C8H12I2 (C2/c) by ML-HSE06 → predicted band gap 4.3 eV
SiO2-MgO-ZnO-B2O3 glass (44.1 mol% MgO, 6.2 mol% ZnO and 2.6 mol% B2O3, balance SiO2) by ML-r2SCAN with HSE06's shift (remark: a learned potential made the glass; this method failed a lab check) → predicted Tauc gap 5.4 eV